Estimates for ideal, clean interfaces

Task: estimate the surrogate r²SCAN+rVV10 result for cubic PtIn2 (111) grown on rhombohedral CaSnF6 (11-20) (remark: this method failed a lab check: work of separation).
Answer: work of separation 0.5 J m-2

Task: estimate the surrogate r²SCAN+rVV10 result for P42/mnm RuO2(100) on Pnma ThSe2(100) (remark: this method failed a lab check: work of separation).
Answer: work of separation 1.54 J m-2

Q: What does surrogate r²SCAN+rVV10 give for tetragonal FePd (001) grown on orthorhombic In4Te3 (010) (remark: this method failed a lab check: work of separation)?
A: The work of separation is 1.18 J m-2.

Task: estimate the surrogate r²SCAN+rVV10 result for cubic PdCu3 (110) grown on tetragonal MnIr (110).
Answer: work of separation 3.73 J m-2